A fitted model's guesses for known or invented materials (not first-principles results):

Calculations on O incorporated on the P sublattice in anti-bixbyite magnesium phosphide with ML-HSE06 (remark: further charges may be stable) yield an acceptor ionization energy (−/0) of 2.19 eV. With ML-HSE06, we obtain for F incorporated on the Se sublattice in lead selenide [Fm-3m, no. 225] (remark: further charges may be stable) an acceptor ionization energy (−/0) of 0.87 eV. With ML-HSE06, we obtain for Cr incorporated on the Ga sublattice in Ga<sub>7</sub>BN<sub>8</sub> [Cm, no. 8] (remark: further charges may be stable) an acceptor ionization energy (−/0) of 2.92 eV. Calculations on N incorporated on the S sublattice in Ge<sub>4</sub>S<sub>9</sub> [Pca2<sub>1</sub>, no. 29] with ML-r2SCAN+rVV10 with HSE06 band edges (remark: further charges may be stable) yield an acceptor ionization energy (−/0) of 1.34 eV. Calculations on Cu vacancy in SrCuAlS3 [P21/m] with ML-DD-RSH-CAM (remark: further charges may be stable) yield an acceptor ionization energy (−/0) of 0.16 eV. With ML-r2SCAN with HSE06 band edges, we obtain for the Ir vacancy in Ge<sub>7</sub>IrO<sub>16</sub> [P1, no. 1] (remark: further charges may be stable) an acceptor ionization energy (−/0) of 1.55 eV. Calculations on Al incorporated on the Sn sublattice in TiSnO<sub>4</sub> [Cm, no. 8] with ML-r2SCAN with HSE06 band edges (remark: further charges may be stable) yield an acceptor ionization energy (−/0) of 0.71 eV. With ML-HSE06, we obtain for Mg incorporated on the Al sublattice in aluminum nitride [Fm-3m, no. 225] (remark: further charges may be stable) an acceptor ionization energy (−/0) of 0.00 eV. Calculations on C incorporated on the N sublattice in ordered In<sub>0.5</sub>Al<sub>0.5</sub>N [Pmc2<sub>1</sub>, no. 26] with ML-HSE06 (remark: further charges may be stable) yield an acceptor ionization energy (−/0) of 1.14 eV. With ML-r2SCAN+rVV10 with HSE06 band edges, we obtain for Pb incorporated on the Bi sublattice in BiSbTe<sub>3</sub> [R3m, no. 160] (remark: further charges may be stable) an acceptor ionization energy (−/0) of 0.00 eV. With ML-HSE06, we obtain for the Cu vacancy in Cu<sub>2</sub>HgSiS<sub>2</sub>Se<sub>2</sub> [C2, no. 5] (remark: further charges may be stable) an acceptor ionization energy (−/0) of 0.04 eV. Calculations on Co on Si's site in Si5O(PO4)6 [R-3] with ML-r2SCAN with HSE06 band edges (remark: further charges may be stable) yield an acceptor ionization energy (−/0) of 2.09 eV. Calculations on Te on Lu's site in LuTe2 [C2/m] with ML-HSE06 (remark: further charges may be stable) yield an acceptor ionization energy (−/0) of 0.49 eV. With ML-r2SCAN with HSE06 band edges, we obtain for Mn on Sc's site in Sc2(CN2)3 [R-3c] (remark: further charges may be stable) an acceptor ionization energy (−/0) of 2.17 eV. With ML-DD-RSH-CAM, we obtain for Ca vacancy in BaCa7Mn15BeP16 [Cm] (remark: further charges may be stable) an acceptor ionization energy (−/0) of 0.23 eV. Calculations on C incorporated on the As sublattice in Sr<sub>4</sub>SbAsO [I4mm, no. 107] with ML-HSE06 (remark: further charges may be stable) yield an acceptor ionization energy (−/0) of 0.96 eV.